Estimates for ideal, clean interfaces

According to estimated r2SCAN+rVV10, fcc Pb (100) on top of stannite Cu2CdGeTe4 (001) (remark: this method failed a lab check: work of separation) has an ideal work of separation (W_sep) of 0.6 J m⁻².

According to estimated r2SCAN+rVV10, a TiN (001)/AlPO4 (10−12) stack (remark: this method failed a lab check: a work of adhesion's change between two substrates) has a separation work of 0.7 J m⁻².

At the estimated r2SCAN+rVV10 level, P63/mmc Er(0001) on P-4m2 InGaSb2(100) [zincblende (110)] (remark: this method failed a lab check: work of separation) shows an ideal work of separation (W_sep) of 2.2 J m⁻².

According to estimated r2SCAN+rVV10, triclinic CaGe2O5 (010) on top of tetragonal XeF2 (101) has an ideal work of separation (W_sep) of 0.4 J m⁻².

According to estimated r2SCAN+rVV10, tetragonal Hf2Si (211) on top of cubic RbCl (100) (remark: this method failed a lab check: work of separation) has an ideal work of separation (W_sep) of 0.5 J m⁻².

According to estimated r2SCAN+rVV10, cubic LaSn3 (110) on top of tetragonal PdHg (110) has an ideal work of separation (W_sep) of 1.6 J m⁻².

At the estimated r2SCAN+rVV10 level, cubic Rb2S (110) on top of tetragonal AlGaAs2 (112) [zincblende (110)] shows an ideal work of separation (W_sep) of 0.9 J m⁻².

According to estimated r2SCAN+rVV10, α-Ti3SiC2 (0001) on top of cubic CoAl (111) has an ideal work of separation (W_sep) of 5 J m⁻².

At the estimated r2SCAN+rVV10 level, cubic CsHgF3 (100) on top of aragonite-type LaBO3 (101) shows an ideal work of separation (W_sep) of 1.1 J m⁻².

According to estimated r2SCAN+rVV10, Ir(111) on CeO2(110) (fluorite structure) (remark: this method failed a lab check: a work of adhesion's change between two substrates) has a separation work of 1.5 J m⁻².

According to estimated r2SCAN+rVV10, tetragonal PbTiO3 (100) on top of rhombohedral Sr2NBr (0001) has an ideal work of separation (W_sep) of 0.3 J m⁻².

According to estimated r2SCAN+rVV10, cubic Yb (100) on top of β-PbF2 (111) (remark: this method failed a lab check: work of separation) has an ideal work of separation (W_sep) of 1.9 J m⁻².

At the estimated r2SCAN+rVV10 level, cubic LaPd3 (111) on top of rhombohedral Ni3Se2 (10-11) shows an ideal work of separation (W_sep) of 1.6 J m⁻².

According to estimated r2SCAN+rVV10, Ni(001) on NiGe(011) (MnP structure) (remark: this method has passed no lab check, and failed one on pairs that react) has a separation work of 3.3 J m⁻².

At the estimated r2SCAN+rVV10 level, hexagonal Sc5Si3 (0001) on top of trigonal CaI2 (0001) (remark: this method failed a lab check: work of separation) shows an ideal work of separation (W_sep) of 0.4 J m⁻².

According to estimated r2SCAN+rVV10, trigonal MgO2H2 (0001) on top of 4H-CdBr2 (0001) [4H polytype] has an ideal work of separation (W_sep) of 0.2 J m⁻².